Estimates, from a fitted model

Columns: ML-estimated coefficient of thermal conductivity [W/(cm K)]; ML-estimated highest zone-centre phonon frequency [cm⁻¹]; ML-estimated Debye temperature Θ_D [kelvin]; ML-estimated bulk modulus [gigapascals]; ML-estimated volume per atom [Å³/atom]
CsPrSe2, 0.0155, 167, 196, 36, 35
Cu3NbS3.92Se0.08, 0.0380, 432, 289, 43, 20
PrAlSe3, 0.0086, 355, 251, 61, 25
Ba9Zn4K9, 0.082, 132, 110, 7.3, 56
cubic ZrFeSb (space group F-43m, #216), 0.123, 255, 332, 120, 19.1
germanium carbide (GeC), 5.4, 772, 741, 200, 11.9
RbNa3Se2, 0.0199, 180, 232, 23, 28
KTaGeS5, 0.0113, 472, 223, 26, 24
CaBiPbS3F, 0.0092, 332, 222, 47, 23
Cs3Sc2I6Cl3, 0.0050, 289, 129, 14, 39
Sr5In2As6, 0.0118, 220, 238, 47, 28
Cd0.43F2Sr0.57, 0.0213, 365, 336, 77, 14.7
Sb0.02N0.98, 0.0152, 2546, 110, 3.5, 19.1
Tm0.01Zn0.99Se, 0.114, 219, 273, 63, 23
Ag6Be3Sb8Sn3, 0.0282, 366, 180, 55, 23
P2S5, 0.0358, 631, 210, 10, 25